formula, symmetry, theory, rms Fermi velocity [×10⁵ m/s]
tetragonal hafnium titanium tin antimonide Hf₄TiSn₃Sb₄, "I4/mmm, No. 139", ML-r²SCAN, 4.98
rhombohedral CuPuNF, "R-3m, No. 166", ML-r²SCAN, 1.07
rhombohedral Zr₈Zn₂MoAu₃ intermetallic, "R-3m, No. 166", ML-r²SCAN, 2.35
tetragonal LaRbAsO, "P4/nmm, No. 129", ML-r²SCAN, 4.91
Sc3RhIn2AuGe2, Amm2, ML-r²SCAN, 4.13
orthorhombic barium cobalt platinum sulfide Ba₂Co₂Pt₃S₄, "Fmmm, No. 69", ML-r²SCAN, 2.34
tetragonal Sr₁₂HfIn₇Pt intermetallic, "P4/nmm, No. 129", ML-r²SCAN, 2.55
trigonal Y₂LiTi₃ intermetallic, "P3m1, No. 156", ML-r²SCAN, 1.85
orthorhombic TaV₅Cr₆ intermetallic, "Cmmm, No. 65", ML-r²SCAN, 3.73
Y2NiPt3Ge4, P-4m2, ML-r²SCAN, 5.40
MgRh2B, Pmma, ML-r²SCAN, 6.51
tetragonal TaW₂Mo₅ intermetallic, "I4/mmm, No. 139", ML-r²SCAN, 8.5
TiRe5O18, P-3m1, ML-r²SCAN, 1.93
Fe3Pb16, Ccce, ML-r²SCAN, 4.60
rhombohedral Y₂CS₂, "R-3m, No. 166", ML-r2SCAN+rVV10, 4.54
orthorhombic CaCo₂Pd intermetallic, "Pmma, No. 51", ML-r²SCAN, 3.99